Estimates for ideal, clean interfaces

At the estimated r2SCAN+rVV10 level, I4/mmm TiAl3(001) on P42/mnm IrO2(110) shows a work of interfacial separation of 4.8 J/m².

At the estimated r2SCAN+rVV10 level, a TiSi2(010) (Cmcm)/bcc K(100) junction shows a work of interfacial separation of 1 J/m².

According to estimated r2SCAN+rVV10, a zinc-blende ZnTe(100)/half-Heusler YNiSb(100) junction has a work of interfacial separation of 1.4 J/m².

At the estimated r2SCAN+rVV10 level, a cubic LuRh2(111)/hexagonal BeO(0001)A junction (remark: this method failed a lab check: work of separation) shows a work of interfacial separation of 3.2 J/m².

According to estimated r2SCAN+rVV10, Ni(001) on LiCl(001) (rock salt structure) (remark: this method failed a lab check: a work of adhesion's change between two substrates) has a work of separation (WoS) of 0.6 J/m².

At the estimated r2SCAN+rVV10 level, an α-Pt2Si(112)/orthorhombic BaCO3(001) junction (remark: this method failed a lab check: work of separation) shows a work of interfacial separation of 0.5 J/m².

According to estimated r2SCAN+rVV10, a hexagonal ScAl3C3(0001)/zircon-type HfSiO4(100) junction has a work of interfacial separation of 1.9 J/m².

At the estimated r2SCAN+rVV10 level, a hexagonal Pm(0001)/cubic InSb(111)A junction (remark: this method failed a lab check: work of separation) shows a work of interfacial separation of 2.2 J/m².